At the ML-r2SCAN level, BaZr4N6 (space group Cmcm) shows a mh* (DOS) of 2.80 m_0.